| Formula | Theory | Remark | Interface separation energy [J/m^2] |
|---|---|---|---|
| Pnma HfSi(110) on F-43m ScPdSb(110) | ML-r2SCAN+rVV10 | this method failed a lab check | 2.10 |
| Fm-3m SnF3(111) on R-3 CaPtF6(01-12) | ML-r2SCAN+rVV10 | this method failed a lab check | 0.54 |
| P63/mmc BN(0001) on Fm-3m PrP(100) | ML-r2SCAN+rVV10 | this method failed a lab check | 0.37 |
| P21/m HfTe3(001) on P63/mmc Na3P(0001), fit 2 | ML-r2SCAN+rVV10 | this method failed a lab check | 0.51 |
| tetragonal Hf3Ge2 (110)/tetragonal NbAs (001) junction | ML-r2SCAN+rVV10 | this method failed a lab check | 4.30 |
| orthorhombic SrSnO3 (001)/monoclinic XeF4 (10-2) junction | ML-r2SCAN+rVV10 | this method failed a lab check | 1.55 |
| monoclinic TaAs2 (10-1)/α-B6O (01-12) junction | ML-r2SCAN+rVV10 | this method failed a lab check | 1.95 |
| cubic InAs (110)/trigonal Te (10-10) junction, coincidence cell 2 | ML-r2SCAN+rVV10 | this method failed a lab check | 0.40 |